Surrogate-model predictions

surrogate HSE06 gives a single Na interstitial directly beside a single Zr atom replacing Zn in zinc-blende ZnSe (space group F-43m) (remark: shallow levels aren't counted) a +2/+1 thermodynamic level below the CBM of 0.99 eV.